# Estimates from a network trained on simulations for materials that may not exist (not first-principles results)

According to ML-r²SCAN+rVV10, amorphous S64P21Zn15 oxide (remark: a learned potential made the glass) has an elastic modulus (E) of 45.1 GPa.

At the ML-r²SCAN level, monoclinic ZnSnSbP (Cc, no. 9) (remark: without LO-TO splitting) shows a maximum zone-center phonon frequency (no LO-TO splitting) of 329 cm⁻¹.

At the ML-r²SCAN+rVV10 level, triclinic AgGaSnO2 (P-1, no. 2) shows an estimated electronic band gap of 0.00 eV.

According to ML-r²SCAN, orthorhombic Cu8TiSe6 (Pmn2_1, no. 31) has an ε∞ (r2SCAN) of 12.4.

According to ML-r²SCAN, non-crystalline Si0.78La0.12Al0.1Ox (remark: a learned potential made the glass) has an energy of formation of -3.03 eV/atom.

At the ML-r²SCAN level, tetragonal Ta2Al12Fe3Cu3P4 (P4/nmm, no. 129) shows a shear modulus of 86 GPa.

At the ML-GGA-PBEsol level, cubic Zr3Zn3C (110) (Fd-3m, no. 227) shows a surface energy per unit area of 2.06 J m⁻².

At the ML-HSE level, orthorhombic HfB2O5 (Pbcn, no. 60) shows an estimated electronic band gap of 6.71 eV.

At the ML-r²SCAN level, V8O13 (P-1) shows a shear modulus of 92 GPa.

According to ML-r²SCAN with HSE06 band edges, TaNi2Ga deposited on 4H-SiC(000-1) (remark: this method failed a lab check) has an electron Schottky barrier of 1.32 eV.

At the ML-r²SCAN+rVV10 level, V(110) on YSi(111) (CrB structure) (remark: this method failed a lab check) shows a work of separation (WoS) of 3.33 J m⁻².

According to ML-r²SCAN with HSE06 band edges, a strontium-on-chromium antisite defect in orthorhombic Sr3Cr4Ga2O12 (Pnma, no. 62) (under the most favorable growth conditions for the defect) (remark: further charges may be stable) has a defect formation enthalpy with the Fermi energy at midgap of 2.35 eV.

At the ML-r²SCAN+rVV10 level, cubic RbGeI3(110)/L12 NbIr3(100), coincidence cell 2 (remark: this method failed a lab check) shows a work of interfacial separation of 1.80 J m⁻².

At the ML-r²SCAN with HSE06 band edges level, Cl on Se's site in Cu2CdSiSe2S2 (C2) (in the growth that favours it most) (remark: further charges may be stable) shows a defect formation enthalpy with the Fermi energy at midgap of 0.91 eV.

At the ML-r²SCAN level, rhombohedral Sr3Pd8Sb (R3m, no. 160) shows an estimated electronic band gap of 0.00 eV.

According to ML-r²SCAN, orthorhombic BaBeO2 (Fmmm, no. 69) has a bulk modulus K of 88 GPa.

At the ML-r²SCAN+rVV10 level, TaSi2(11−21) (C40 structure) covered by Ir(001) (remark: this method failed a lab check) shows a work of separation (WoS) of 5.46 J m⁻².

According to an ML model of a dielectric-dependent hybrid + SOC, the SrZr0.75Hf0.25O3/La0.5Bi0.5InO3 interface, coherently strained to (001)-oriented SrZrO3 (remark: this method failed a lab check) has a VBM of SrZr0.75Hf0.25O3 relative to La0.5Bi0.5InO3 of -1.12 eV.

According to ML-r²SCAN, HgAl2S4 (I-4) has an isotope-pure κph at T = 300 K, averaged over directions (BTE, r2SCAN) of 2.64 W m⁻¹ K⁻¹.

According to ML-r²SCAN, PbZnO2 (P63mc) (remark: without LO-TO splitting) has a maximum zone-center phonon frequency (no LO-TO splitting) of 624 cm⁻¹.

At the ML-r²SCAN level, orthorhombic Y9Co2Cu6Ag (Pmm2, no. 25) shows a formation energy per atom of -0.17 eV/atom.

At the ML-r²SCAN+rVV10 level, a neutral arsenic-site vacancy in monoclinic SrAsS (P2_1, no. 4) (As-rich) shows a defect formation enthalpy ΔHf of 1.29 eV.

At the ML-r²SCAN level, Y6SiS4 (Cmcm) shows an ωp of 2.36 eV.

At the ML-HSE level, trigonal Y6Hf2TiS15 (P3, no. 143) shows an estimated electronic band gap of 1.89 eV.

At the ML-r²SCAN+rVV10 with HSE06 band edges level, the orthorhombic Ca2Sn(101)/hexagonal MoSe2(0001) heterojunction shows a VBM of Ca2Sn relative to MoSe2 of 1.01 eV.

At the ML-r²SCAN level, orthorhombic YTiNbO6 (Pna2_1, no. 33) shows a static εr of 40.0.

According to an ML model of the study of adsorption in HSE06 (starting from r²SCAN's structures), monoclinic Ni3In4 (001) (C2/m, no. 12) has a HSE06-calculated hydrogen adsorption energy ΔE_H of -0.43 eV.

According to ML-r²SCAN with HSE06's shift, amorphous C67Al33 oxynitride with 68% N (remark: a learned potential made the glass; this method failed a lab check) has an estimated Eg (Tauc) of 3.91 eV.

According to ML-r²SCANh, monoclinic LaZrTaO6 (P2/m, no. 10) has a high-frequency dielectric constant of 4.17.

At the ML-r²SCAN with HSE06's shift level, amorphous Si60Hf24Zr16 oxynitride with 34% N (remark: a learned potential made the glass; this method failed a lab check) shows an estimated Eg (Tauc) of 3.98 eV.

According to ML-r²SCAN+rVV10, tetragonal Y5SO4 (I4/m, no. 87) has a shear modulus of 73 GPa.

According to ML-r²SCAN, amorphous Si74La26 oxynitride with 37% N (remark: a learned potential made the glass) has an energy of formation of -2.39 eV/atom.